Cs3Na8Zn2P11 in C2221
functional: ML-r²SCAN+rVV10
energy of formation: -0.52 eV per atom

F-43m CdS(110) on Fd-3m Si(110), fit 2
functional: ML-r²SCAN+rVV10 with HSE06 band edges
valence offset (film less substrate): -1.57 eV

Ca5Bi2As2 in P4/nmm
functional: ML-r²SCAN+rVV10
predicted band gap: 0.00 eV

Cs2BeSiSe2S2 in C2
functional: ML-GW (G₀W₀@r²SCAN)
predicted band gap: 4.94 eV

CaAg2SiSeS3 in P1
functional: ML-r²SCAN
electronic permittivity: 6.09

AgLiMgSiS4 in I-4, (110) surface
functional: an ML model of the study of adsorption in HSE06 (starting from r²SCAN's structures)
adsorption energy of CO by HSE06: -0.53 eV

amorphous As37Te39S24
functional: ML-r²SCAN
remark: a learned potential made the glass
static dielectric constant: 18.9

RhCoTeO6 in C2
functional: ML-r²SCAN+U
hole mass: 3.9 m_e